Machine-learning estimates, not calculations

film of TiTe₂(0001) on BiO₂(111) by estimated r2SCAN+rVV10 (remark: this method failed a lab check: work of separation) -> work per unit area to separate the interface into two free surfaces 0.57 J/m²
Pm-3m YZn(100) on Pnma SrHfO3(101) by estimated r2SCAN+rVV10 (remark: this method failed a lab check: work of separation) -> work per unit area to separate the interface into two free surfaces 1.58 J/m²
film of Ti₆O(101̄0) on tetragonal MoO₂(001) by estimated r2SCAN+rVV10 -> work per unit area to separate the interface into two free surfaces 4.73 J/m²
film of Nb₃Sn(100) on LuPd(100) by estimated r2SCAN+rVV10 -> work per unit area to separate the interface into two free surfaces 3.2 J/m²
film of BaGeF₆(101̄0) on LuTaO₄(010) by estimated r2SCAN+rVV10 -> work per unit area to separate the interface into two free surfaces 0.52 J/m²
film of Fe(110) on LaSn₃(100) by estimated r2SCAN+rVV10 -> work per unit area to separate the interface into two free surfaces 2.74 J/m²
film of Ti₂AlC(0001) on TiRu(110) by estimated r2SCAN+rVV10 -> work per unit area to separate the interface into two free surfaces 4.73 J/m²
film of NbAu₂(101̄1) on hexagonal Co(0001) by estimated r2SCAN+rVV10 -> work per unit area to separate the interface into two free surfaces 3.85 J/m²
film of Mg₄Ta₂O₉(0001) on TeO₃(101̄1) by estimated r2SCAN+rVV10 -> work per unit area to separate the interface into two free surfaces 1.48 J/m²
film of MoSi₂(001) on Bi₂Te₂Se(0001) by estimated r2SCAN+rVV10 (remark: this method failed a lab check: work of separation) -> work per unit area to separate the interface into two free surfaces 0.53 J/m²
film of YMg(110) on Nb(110) by estimated r2SCAN+rVV10 -> work per unit area to separate the interface into two free surfaces 2.75 J/m²
film of Nb₂Se₉(001) on SrHCl(001) by estimated r2SCAN+rVV10 -> work per unit area to separate the interface into two free surfaces 0.19 J/m²
I4/mmm NbGa3(001) on I4/mmm Mn2Au(001) by estimated r2SCAN+rVV10 -> work per unit area to separate the interface into two free surfaces 2.95 J/m²
In(101)/CaO(110) by estimated r2SCAN+rVV10 (remark: this method failed a lab check: a work of adhesion's change between two substrates) -> reversible work per unit area to separate the interface into two free surfaces 1.21 J/m²
film of MoN(101̄0) on SrMg(110) by estimated r2SCAN+rVV10 -> work per unit area to separate the interface into two free surfaces 2.19 J/m²
film of TiAl(101) on NbIr₃(111) by estimated r2SCAN+rVV10 -> work per unit area to separate the interface into two free surfaces 5.46 J/m²